Ca3Al2O6 [R3]
functional: ML-r²SCAN
Poisson's ratio σ: 0.31

TiNi5Ga7 [Imm2, orthorhombic]
functional: ML-r²SCAN
Poisson's ratio σ: 0.29

ZnY2PdPt2Sn3 [Amm2, orthorhombic]
functional: ML-r²SCAN
Poisson's ratio σ: 0.31

Pd5Zn2Sc [R3m, rhombohedral]
functional: ML-r²SCAN
Poisson's ratio σ: 0.36